Surrogate-model predictions

ML-estimated r2SCAN+rVV10 predicts that I4/m Nb5Se4(110) on P4/mbm Hf3Si2(100) has a work of separation per unit area of 1.97 J m-2.

ML-estimated r2SCAN+rVV10 gives Fm-3m LaTe(100) on I4/mmm Na2HgO2(001) (remark: this method failed a lab check: work of separation) a work of separation per unit area of 1.68 J m-2.